Estimated by a model fitted to DFT

Task: estimate the ML-hybrid DFT (HSE06) result for a vanadium dopant on a Si site next to a Be dopant on a Si site in 4H-silicon carbide (P6$_{3}$mc) (remark: shallow levels aren't counted).
Answer: (0/−1) acceptor level above the valence band 0.65 eV

Q: What does ML-HSE06 give for the first-neighbour pair formed by a single O vacancy and the Sn_Al substitutional defect in theta-Al2O3 (C2/m) (remark: shallow levels aren't counted)?
A: The +1/0 level relative to the VBM is 5 eV.